Surrogate-model predictions for known or invented materials (not calculations)

When a-Te$_{75}$Ge$_{25}$ is calculated with ML-r2SCAN+D3 (remark: a learned potential made the glass), the estimated band gap excluding tail states is 0.91 eV. We ran ML-r2SCAN+rVV10 on a LaSb$_5$O$_{12}$(10$\bar{1}$4)/Sr$_2$TiO$_4$(001) junction (remark: this method failed a lab check) and found that its separation work is 1.22 J/m2. When the interface between Hf(0001) and AlF$_3$(10$\bar{1}$0) is calculated with ML-r2SCAN+rVV10 (remark: this method failed a lab check), the ideal work of separation (W$_{sep}$) is 1.24 J/m2. When orthorhombic Pt$_2$TiO$_6$ (Pmn2$_1$) is calculated with ML-hybrid DFT (HSE06), the estimated band gap E$_g$ is 1.96 eV. We ran ML-DFT (r2SCAN) on monoclinic Cd$_3$InAlO$_6$ (C2/c) and found that its high-frequency dielectric constant ε$_∞$ is 4.41. When a (001)-oriented surface of monoclinic Cd$_8$PtSi$_2$O$_{14}$ (C2) (from the bulk band edges) is calculated with ML-hybrid DFT (HSE06), the VBM depth below vacuum is 6.28 eV. When monoclinic K$_2$WCl$_4$F$_2$ (C2/m) is calculated with ML-r2SCAN+U+rVV10, the conduction-band effective mass is 19.7 m0. When the Gd$_5$Si$_3$/InGaP$_2$(110) interface is calculated with ML-r2SCAN with HSE06 band edges (remark: this method failed a lab check; 4f levels left out), the Schottky barrier height for electrons is 0.71 eV.